Provenance: each value below was estimated by a machine-learned model emulating the named method, and none was calculated or measured. Some random noise has been added.

For the Nb-Ru pair (Nb_i–Ru_Hf) in o-hafnium oxide (Pca2_1, no. 29), the pair binding energy (neutral defects, energy cost of separating the pair) expected from estimated HSE06 is about 8.04 eV.
For the binding energy of the complex (neutral defects, positive = bound) for the $\mathrm{Be_{Ge}}$-$\mathrm{Co_{i}}$ complex in zinc blende Si$_{0.5}$Ge$_{0.5}$ (F-43m, ordered alloy), the estimated HSE06 value is about 2.1 eV.
For interstitial Cu where Cr$_3$Ge meets Ge(111) (remark: an idealized interface), the estimated r2SCAN minimum segregation energy (interface minus semiconductor interior, at the most favourable site) is -1.5 eV.
Checked the estimated HSE06 binding energy (neutral pair from neutral constituents, positive = bound) for interstitial Sc next to interstitial Ta in ZnTe (F-43m) and got about 0.68 eV.
In the estimated r²SCAN+rVV10 description of Ti-terminated TiB$_2$(0001) coated with Cu(111), with a sheet density of 9.8e14 Cr atoms per cm² at the boundary (remark: this method has passed no lab check, and failed one on pairs that react), the relaxed separation work is about 3.5 J m⁻².
With exchange and correlation described by estimated HSE06, the binding energy E_b (positive = bound) for neutral pair from neutral constituents for the cobalt–chromium complex (Co_Si–Crᵢ) in 3C-carborundum is 3.7 eV.
In estimated HSE06, the pairing energy (neutral pair from neutral constituents, positive = bound) associated with the Cu_i–Cu_i center in Ge (germanium) is 0.6 eV.
Using estimated r2SCAN, we find that the interfacial segregation energy (energy at the preferred interface site, taking the semiconductor interior as zero) for substitutional Sb at the interface of Ge(100) with an overlayer of Re (remark: an idealized interface) is -1.1 eV.
The table lists the estimated HSE06 binding energy Eb for neutral defects (energy cost of separating the pair) for a pair made of As replacing O and Bi replacing O (As_{O}–Bi_{O}) in B4 zinc oxide as 1.3 eV.
